single-layer MoSi2N4 on a Td-WTe2 electrode was studied in ML-r²SCAN+rVV10 with HSE06 band edges (remark: this method failed a lab check), where its n-SBH equals 0.95 eV.
single-layer α-In2Se3 (tetrahedral indium down) on a graphite electrode was studied in ML-r²SCAN+rVV10 with HSE06 band edges (remark: this method failed a lab check), where its n-SBH equals 0.54 eV.
Within ML-r²SCAN+rVV10 with HSE06 band edges, single-layer hafnium disulfide on a magnesium(0001) electrode (remark: this method failed a lab check) is found to have an n-SBH of 0.26 eV.
Within ML-r²SCAN+rVV10 with HSE06 band edges, single-layer molybdenum disulfide on a 1T-TaS2 electrode (remark: this method failed a lab check) is found to have an n-SBH of 1.06 eV.
Within ML-r²SCAN+rVV10 with HSE06 band edges, single-layer indium monoselenide on a molybdenum(110) electrode (remark: this method failed a lab check) is found to have an n-SBH of 1.00 eV.
single-layer platinum ditelluride on an indium(101) electrode was studied in ML-r²SCAN+rVV10 with HSE06 band edges (remark: this method failed a lab check), where its n-SBH equals 0.60 eV.
Within ML-r²SCAN+rVV10 with HSE06 band edges, monolayer WS2 on Ni(111) (remark: this method failed a lab check) is found to have an n-SBH of 0.82 eV.
Within ML-r²SCAN+rVV10 with HSE06 band edges, single-layer germanium monosulfide on a graphite electrode (remark: this method failed a lab check) is found to have an n-SBH of 1.55 eV.
single-layer platinum ditelluride on a vanadium disulfide electrode was studied in ML-r²SCAN+rVV10 with HSE06 band edges (remark: this method failed a lab check), where its n-SBH equals 0.91 eV.
monolayer Bi2Se3 on IrO2(110) was studied in ML-r²SCAN+rVV10 with HSE06 band edges (remark: this method failed a lab check), where its n-SBH equals -0.23 eV.
single-layer MoSSe (Se side down) on an yttrium(10-10) electrode was studied in ML-r²SCAN+rVV10 with HSE06 band edges (remark: this method failed a lab check), where its n-SBH equals 0.72 eV.
single-layer bismuth selenide on a tantalum carbide (100) electrode was studied in ML-r²SCAN+rVV10 with HSE06 band edges (remark: this method failed a lab check), where its n-SBH equals -0.89 eV.